Surrogate-model predictions

According to surrogate HSE06, a complex of Ca at a Ga site and Lu substituting for Ga in beta-Ga2O3 in C2/m (remark: shallow levels aren't counted) has a distance of the +1/0 level below the conduction band of 3.65 eV.
According to estimated HSE06, Ga on Al's site next to N on O's site in α-Al2O3 in R-3c (remark: shallow levels aren't counted) has a 0/-1 charge-state transition energy above the VBM of 2.84 eV.
According to surrogate HSE06, a niobium atom occupying an indium site paired with substitutional yttrium on the indium sublattice in cubic In2O3 has a binding energy of the complex formed via Nb_In(+2) + Y_In(0) → Nb_In–Y_In(+2) of 0.13 eV.
According to ML-estimated HSE06, a Zn_Al substitution beside a cadmium atom occupying an aluminum site in wurtzite AlN (remark: shallow levels aren't counted) has a transition level below conduction band (+1/0) of 5.4 eV.
According to ML-HSE06, Al at a Cu site next to Ta substituting for Cu in Cu2O in Pn-3m has a binding energy with the Fermi level at the valence band's top of -2.21 eV.
According to surrogate HSE06, a complex of a Na atom occupying a Zn site and Ti replacing a Zn atom in zinc-blende ZnS has a binding energy of the pair in charge state +1 of 0.98 eV.
At the ML-r2SCAN level, substitutional Br on the N sublattice diffusing with a N vacancy [+1] in cubic BN shows a diffusion barrier of 7.55 eV.
According to surrogate HSE06, a complex of S at an O site and a Cr atom at an interstitial site in monoclinic ZrO2 has an equilibrium binding energy at the host's own trapped hole's level of -3.34 eV.
According to ML-HSE06 hybrid DFT, a B-on-Si substitution next to a vanadium-on-Si substitution in 3C-SiC in F4̄3m has an E_bind for (B(Si)–vanadium(Si))⁻ formed from B(Si)⁻ + vanadium(Si)⁰ (energy cost of separating the pair) of 0.13 eV.
According to estimated HSE06, one K atom in place of a host Si atom and substitutional Mg on the Si site on neighbouring sites in β-Si3N4 (remark: shallow levels aren't counted) has a transition level above valence band (0/-1) of 1.22 eV.
According to surrogate HSE06, a tin atom occupying an indium site paired with zirconium replacing an indium atom in zinc-blende InP has a Fermi-level-dependent binding energy at the valence band's top of -0.28 eV.
According to estimated HSE06, As on Hf's site next to interstitial Be in HfZrO4 in Pc (an ordered alloy) has a stabilization energy of the pair in As_Hf(-1) + Be_i(+2) → As_Hf–Be_i(+1) of 1.29 eV.
According to ML-r2SCAN, Sr_i(+2) in In0.5Ga0.5As, with In and Ga in alternate (001) planes (the real alloy is mostly random) has a migration barrier of 1.1 eV.
According to ML-HSE06, Al interstitial in the 0 charge state in SiO2 (α-quartz) has a rate-limiting migration barrier of 0.91 eV.
According to ML-predicted HSE06, the nearest-neighbour configuration of O on the Si sublattice and an extra C atom between lattice sites in diamond cubic Si has a fixed-charge binding energy for O_Si(+1) + C_i(0) → O_Si–C_i(+1) of 2.76 eV.
At the ML-predicted HSE06 level, the Re_Ga-Fe_i pair in zinc-blende GaP (remark: shallow levels aren't counted) shows a E(0/-1) − E_VBM of 1.88 eV.
According to ML-HSE06, a complex of an interstitial Mn atom and one Y atom in place of a host Cd atom at nearest-neighbour separation in cubic CdTe has a binding energy with the Fermi level at the conduction band's bottom of 0.12 eV.
At the ML-HSE06 level, the C_O-Cl_O complex in rock-salt MgO (remark: shallow levels aren't counted) shows a (0/-1) level measured from the valence band maximum of 3.78 eV.
According to estimated HSE06, the nearest-neighbour configuration of interstitial Mn and a single Ag atom replacing Hf in HfO2 in Pca21 has an association energy for Ag_Hf(-3) + Mn_i(-3) → Ag_Hf–Mn_i(-6) of -0.43 eV.
At the surrogate HSE06 level, one Be atom in an interstitial position next to the F_O substitutional defect in wurtzite ZnO shows a binding energy (positive if they attract) (F_O(+1) + Be_i(+2) → F_O–Be_i(+3)) of -1.1 eV.
At the estimated HSE06 level, C substituting for Se and the As_Se substitutional defect side by side in zinc-blende ZnSe shows a binding energy (positive if they attract) (Fermi level at mid-gap) of -0.15 eV.
According to ML-estimated r2SCAN, Fe_int^+2 in anatase TiO2 has a migration barrier of 0.79 eV.
According to surrogate HSE06, Hf on Sc's site next to interstitial Be in cubic Sc2O3 in Ia-3 has a binding energy (positive if they attract) (Hf_Sc(-1) + Be_i(0) → Hf_Sc–Be_i(-1)) of 0.63 eV.
At the ML-predicted HSE06 level, Sr at a site normally held by Ga paired with the B-on-Ga substitution at nearest-neighbour distance in wurtzite GaN (remark: shallow levels aren't counted) shows a +1/0 level below the conduction band minimum of 2.9 eV.
At the surrogate r2SCAN level, diffusing Ta interstitials in the +1 charge state in orthorhombic YF3 shows a hopping barrier for long-range diffusion of 1.39 eV.
According to ML-HSE06, a K_Hf substitution paired with Si in place of one Hf atom in zircon-type HfSiO4 has an association energy for K_Hf(-2) + Si_Hf(0) → K_Hf–Si_Hf(-2) of 1.23 eV.
At the estimated r2SCAN level, Fe on the Be site paired with a Be vacancy in charge state -1 in BeO in P63mc (wurtzite) shows a rate-limiting migration barrier of 2.33 eV.
According to estimated HSE06, the 1NN complex of an interstitial Be atom with substitutional Sn on the Ca site in α-CaF2 has a complex binding energy for total charge +2 of 0.74 eV.
At the ML-HSE06 level, a Si_Ge substitution next to Te on the O site in rutile GeO2 (remark: shallow levels aren't counted) shows a charge transition level (+4/+2) below the conduction band minimum of 3.19 eV.
According to ML-predicted HSE06, substitutional As on the Si sublattice paired with a Mn_i interstitial in SiGe, ordered as zinc blende (the real alloy is random) has a stabilization energy of the pair in As_Si(+1) + Mn_i(+1) → As_Si–Mn_i(+2) of -0.23 eV.
According to ML-r2SCAN, Ga(N) diffusing via V(N) in rock-salt ZrN has an energy barrier for diffusion (excluding formation) of 3.74 eV.
According to ML-estimated HSE06, Y_i carrying total charge +3 in SnO in P4/nmm (tetragonal) has a migration barrier of 0.99 eV.